compound & symmetry & case & theory & ΔE$_f$ [eV] \\
\hline
monoclinic ordered Y$_2$SbTe$_{0.5}$Se$_{0.5}$ & P2/m & neutral antimony-site vacancy, under antimony-rich conditions & ML-DFT (r2SCAN) & 3.77 \\